trigonal BeCd$_{3}$Se$_{4}$ in P3m1 by ML-HSE06 with spin-orbit coupling where it matters, averaged at 300 K, over all directions -> HSE06 mean hole effective mass m$_{h}$* 0.82 m_0
Si-H glass (26 at.% H, balance Si, 1.953 g/cm3) by ML-DFT-r2SCAN (remark: a learned potential made the glass) -> low-frequency dielectric constant 11.6
β-Al0.5In0.25Ga1.25O3/β-Al1.5Ga0.5O3 on β-Al1.5In0.25Sc0.25O3(010) by an ML model of a dielectric-dependent hybrid + spin-orbit coupling (remark: this method failed a lab check) -> CBO (β-Al$_{1.5}$Ga$_{0.5}$O$_{3}$ − β-Al$_{0.5}$In$_{0.25}$Ga$_{1.25}$O$_{3}$) 1.36 eV
monoclinic Y$_{3}$RbVS$_{7}$ in C2/c by ML-r2SCAN and HSE06 -> static ε$_{r}$ 15.3
In$_{0.35}$As$_{0.19}$Se$_{0.46}$ glass by ML-r2SCAN+rVV10 (remark: a learned potential made the glass) -> dens. 5.51 g/cm^3
rhombohedral BiInF$_{6}$ in R$\bar{3}$, (11$\bar{2}$0) facet, from the bulk band edges by ML-DFT-HSE06 -> ionization potential (IP) 9.19 eV
ErPt3 on AlN(0001) by ML-r2SCAN with HSE06 band edges (remark: this method failed a lab check; 4f levels left out) -> n-type Schottky barrier height 2.90 eV
AgGa2AsSe2 in P-1 by ML-r2SCAN+rVV10 -> effective hole mass 0.60 m_0
Pd(111)/ScPO$_{4}$(100) by ML-r2SCAN+rVV10 (remark: this method failed a lab check) -> work of separation 0.76 J/m^2
rhombohedral Hf$_{2}$TaSe$_{6}$ in R3m, (0001) facet by ML-RPBE -> E$_{ads}$ of OH (RPBE) 1.02 eV
SiO$_{2}$/HfO$_{2}$ (amorphous, oxide dipole layer with Lu/Mg = 50/50) by ML-DFT-r2SCAN (remark: a learned potential made the glass; this method failed a lab check; the HfO2 is largely crystalline) -> ΔVt -0.292 V
Sn(100)/GaPO$_{4}$(01$\bar{1}$2) by ML-r2SCAN+rVV10 with HSE06 band edges -> n-type Schottky barrier height 2.42 eV